# Machine-learning estimates for real and hypothetical materials (not simulated directly)

ML-r2SCAN with HSE06 band edges predicts that the indium vacancy (V<sub>In</sub>) in InGaP<sub>2</sub> in P-4m2, tetragonal (remark: further charges may be stable) has a charge-state transition level (0/-) referenced to the VBM of 0.85 eV.
ML-r2SCAN with hybrid band edges predicts that a-Lu<sub>0.6</sub>Ta<sub>0.4</sub>O<sub>1.9</sub>/Ge<sub>7</sub>Sn (remark: a learned potential made the glass; this method failed a lab check) has a conduction-band offset ΔE<sub>c</sub> (insulator relative to the semiconductor) of 2.88 eV.
ML-HSE06 gives S vacancy in Rb6V2CoSe3S6 in C2/m (remark: further charges may be stable) a charge-state transition level (0/-) referenced to the VBM of 2.09 eV.
ML-HSE06 predicts that the arsenic vacancy (V<sub>As</sub>) in BaThAs<sub>2</sub> in R-3m, rhombohedral (remark: further charges may be stable) has a charge-state transition level (+/0) referenced to the VBM of 0.68 eV.
ML-HSE06 predicts that FeNi<sub>4</sub>AsTe<sub>2</sub> in Pc, monoclinic has an estimated bandgap of 0.00 eV.
ML-PBEsol predicts that RuPt<sub>7</sub> in Fm-3m, cubic has a bulk resistivity at room temperature of 19.0 μΩ·cm.
ML-r2SCAN+U predicts that RaAl4O7 in Pnma has a static dielectric constant of 11.7.
ML-r2SCAN gives Ca<sub>3</sub>Zn<sub>4</sub>Ni<sub>3</sub>Ge<sub>4</sub>Pd in P-4m2, tetragonal an estimated bandgap of 0.00 eV.
ML-r2SCAN predicts that the Zr<sub>2</sub>RuZnAuHg (1 0 0) surface in Amm2, orthorhombic has a surface energy of 1.36 J/m^2.
ML-r2SCAN predicts that melt-quenched amorphous CoCrGeB (atomic ratio Co:Cr:Ge:B = 60:10:19:11) (remark: a learned potential made the glass) has a mass per unit volume of 8.18 g/cm^3.
ML-r2SCAN+rVV10 predicts that glassy SiNOH (atomic ratio Si:N:O:H = 19:17:10:54, mass density 2.592 g cm⁻³) (remark: a learned potential made the glass) has a formation energy relative to the pure elements of -0.65 eV atom⁻¹.
an ML model of the study of adsorption in HSE06 (starting from r2SCAN's structures) gives the ScPt<sub>4</sub>Zn<sub>3</sub> (1 1 2) surface in P4/mmm, tetragonal an E<sub>ad</sub> of H using HSE06 of -0.55 eV.
ML-r2SCAN predicts that ScCo<sub>3</sub> in Fm-3m, cubic has a shear modulus of 49 GPa.
ML-r2SCAN+D3 predicts that glassy GaSbS (atomic ratio Ga:Sb:S = 22:14:64) (remark: a learned potential made the glass) has an energy of formation (E<sub>form</sub>) of -0.44 eV atom⁻¹.
ML-r2SCAN predicts that Ca3C3Se in P3m1 has a CBM effective mass of 1.07 m₀.
ML-HSE06 gives glassy GeAsSe (atomic ratio Ge:As:Se = 29:20:51) (remark: a learned potential made the glass) an estimated bandgap without tail states of 1.97 eV.
ML-r2SCAN predicts that KYHP<sub>3</sub>O<sub>10</sub> in P-1, triclinic has an effective mass (holes) of 13.6 m₀.
ML-r2SCAN gives HHfO(SbO<sub>4</sub>) in C2/c, monoclinic a CBM effective mass of 0.50 m₀.
ML-r2SCAN+rVV10 gives amorphous As24Sb23Si3Se50 (remark: a learned potential made the glass) a Young's modulus of 18.1 GPa.
ML-HSEsol gives Ba<sub>9</sub>Sn<sub>6</sub>P<sub>10</sub>O<sub>30</sub> in I4/mcm, tetragonal a ΔE<sub>f</sub> of -2.42 eV atom⁻¹.
ML-HSE06 gives NaTl3Ta4O9(PO4)2 in Ama2 an estimated bandgap of 4.00 eV.
ML-r2SCAN gives AuNbS<sub>2</sub> in P-6m2, hexagonal a bulk modulus of 112 GPa.
an ML model of a learned potential predicts that glassy Si–Sc–La–O (14.5 at.% Si, 12.2 at.% Sc, 10.4 at.% La and 62.9 at.% O) has a density (d) of 4.14 g/cm^3.
ML-r2SCAN gives Nb6V6CrMo10W in I-4m2 a ΔE<sub>f</sub> of -0.07 eV atom⁻¹.